Machine-learning estimates, not calculations

[surrogate r2SCAN+rVV10] P63/mmc Na3As(0001) on P63mc CdS(0001)B: work of separation W_sep = 1.2 J m⁻²
[surrogate r2SCAN+rVV10] P63/mmc technetium (0001)/P63mc cadmium bromide (0001) [4H polytype] interface (remark: this method failed a lab check: work of separation): work of separation W_sep = 0.42 J m⁻²
[surrogate r2SCAN+rVV10] Pm-3m HfRu (100)/I41/amd dimolybdenum nitride (001) interface: work of separation W_sep = 4.27 J m⁻²
[surrogate r2SCAN+rVV10] I4/mcm Hf2Ge(112) on Pmn21 WTe2(001): work of separation W_sep = 1.2 J m⁻²
[surrogate r2SCAN+rVV10] Pm-3m MgAu (110)/Fm-3m lanthanum monotelluride (100) interface: work of separation W_sep = 1.26 J m⁻²
[surrogate r2SCAN+rVV10] P213 PdGa (100)/Im-3m tungsten (100) interface: work of separation W_sep = 4.02 J m⁻²
[surrogate r2SCAN+rVV10] P6/mmm ZrB2(10-11) on R-3m RbTmO2(0001) (remark: this method failed a lab check: work of separation): work of separation W_sep = 0.43 J m⁻²
[surrogate r2SCAN+rVV10] P42/mnm dititanium nitride (110)/P63/mmc Ta2GaC (0001) interface: work of separation W_sep = 4.1 J m⁻²
[surrogate r2SCAN+rVV10] Pm-3m SrMg (110)/Pnma yttrium orthoferrite (100) interface (remark: this method failed a lab check: work of separation): work of separation W_sep = 1.97 J m⁻²
[surrogate r2SCAN+rVV10] P63/mmc manganese antimonide (10-10)/P-6m2 molybdenum phosphide (10-11) interface: work of separation W_sep = 2.25 J m⁻²
[surrogate r2SCAN+rVV10] C2/m Ni3Sn4 (001)/P63/mmc rhenium (0001) interface: work of separation W_sep = 3.26 J m⁻²
[surrogate r2SCAN+rVV10] Cmcm TiSi2(010) on Pna21 MgGeN2(100) (remark: this method failed a lab check: work of separation): work of separation W_sep = 2.3 J m⁻²